# Output of a DFT surrogate for known or invented materials (not simulated directly)

compound, symmetry, method, result
Mg8RhPd2, Immm, ML-DFT-r2SCAN, G 28.9 GPa
Cd8HfTi7O24, I4mm, ML-DFT-HSE06, high-frequency dielectric constant 5.10
MoSO3, P21/m, ML-r²SCAN+rVV10, estimated energy gap 1.12 eV
CaTeSiO5, P21/c, ML-r²SCAN+U, estimated energy gap 4.28 eV